Learned estimates of DFT results for materials that may not exist (not calculations)

We ran ML-DFT (r2SCAN) on La4Ta2V3B10C4 (space group P-42m) and found that its interband ε2 (0.5 eV) is 44.
When tetragonal Sr5Al10Co6Ge10W4 (space group I4/mmm) is calculated with ML-DFT (r2SCAN), the interband ε2 (0.5 eV) is 34.